Estimated by a model fitted to DFT

TaC(100) on top of Zr2Ni(101) by estimated r²SCAN+rVV10 => work of separation 3.3 J m⁻²
MoSi2(101) on top of Sr2Si(010) by estimated r²SCAN+rVV10 (remark: this method failed a lab check: work of separation) => work of separation 2.1 J m⁻²
P63/mmc Co(10-11) on Pm-3m YMg(111) by estimated r²SCAN+rVV10 => work of separation 3 J m⁻²
Mg3Sb2(10-11) on top of NaBr(110) by estimated r²SCAN+rVV10 => work of separation 0.4 J m⁻²